Estimated by a model fitted to DFT

GaN, W_i migration, charge state +6 by estimated r2SCAN -> migration barrier 2.18 eV
ordered zinc-blende SiGe, Y_i migration, charge state +1 by estimated r2SCAN -> migration barrier 1.65 eV
bixbyite Y2O3, diffusion of Y-site B via Y vacancies, charge state -3 by ML-estimated r2SCAN -> migration barrier 2.06 eV
zinc-blende BAs, diffusion of B-site Ti via B vacancies, charge state -4 by ML-estimated r2SCAN -> migration barrier 3.62 eV
3C-SiC, diffusion of Si-site O via Si vacancies, charge state 0 by ML-predicted r2SCAN -> migration barrier 6.73 eV
W, diffusion of W-site Ca via W vacancies by estimated r2SCAN -> migration barrier 2.08 eV
bixbyite Sc2O3, Cu_i migration, charge state +1 by estimated HSE06 -> migration barrier 0.83 eV
anatase TiO2, Ru_i migration, charge state +1 by surrogate HSE06 -> migration barrier 1.39 eV
zircon-type ZrSiO4, Ge_i migration, charge state +4 by ML-r2SCAN -> migration barrier 1.03 eV
CdTe [F-43m], N migration by the interstitial mechanism, zinc-blende, charge 0 by estimated HSE06 -> migration barrier 0.94 eV
wurtzite BeO, Te_i migration, charge state 0 by surrogate HSE06 -> migration barrier 1.63 eV
α-quartz SiO2, Au_i migration, charge state 0 by ML-predicted HSE06 -> migration barrier 0.28 eV
ZnTe, Sn_i migration, charge state +2 by ML-r2SCAN -> migration barrier 1.03 eV
fluorite-type CaF2, La_i migration, charge state +3 by ML-predicted HSE06 -> migration barrier 2.98 eV
hexagonal BN, Cr_i migration, charge state +1 by estimated HSE06 -> migration barrier 0.24 eV
rhombohedral LiTaO3, Sb_i migration, charge state -1 by ML-r2SCAN -> migration barrier 0.75 eV